formula & method & remark & E$_{c}$ − E$_{F}$ at the interface [eV] \\
\hline
V$_{3}$Si in contact with ZnO(0001) & ML-r2SCAN with HSE06 band edges & this method failed a lab check & -0.65 \\